# Learned estimates of DFT results for materials that may not exist (not calculations)

We ran ML-r2SCAN+rVV10 on a (114) slab of tetragonal PaCs₂I₂Cl₄ in I4/mmm and found that its surface energy per unit area is 0.2 J m⁻².
We ran ML-HSE on Tl2CuPd3F12 in C2/m and found that its estimated E_gap is 2.0 eV.